crystal	space group	method	K [GPa]
AgGaSi3O8	P-1	ML-DFT-r2SCAN	71
orthorhombic SrLa3Co2Ti2O12	C222	ML-r²SCAN+U	175
cubic Co3MnTe4	P-43m	ML-DFT-r2SCAN	27
trigonal Sr2AgWS6	P31m	ML-r²SCAN+U	35
CuTi3(NbO4)4	Pm	ML-r²SCAN+U	100
hexagonal PbIr2O6	P6/mmm	ML-DFT-r2SCAN	105
Pt2GaSi	R3	ML-DFT-r2SCAN	180
tetragonal LiMn4Ga2Fe2Ge6	P4/mbm	ML-DFT-r2SCAN	94